Estimated by a model fitted to DFT

At the ML-predicted r²SCAN level, migration of the helium interstitial in rock-salt titanium nitride shows a migration barrier of 0.68 eV.
At the ML-estimated HSE level, a Be_i-Cu_i pair in 4H-silicon carbide (space group P63mc) shows an association energy for n-type limit, EF = Ec (positive if bound) of 0.84 eV.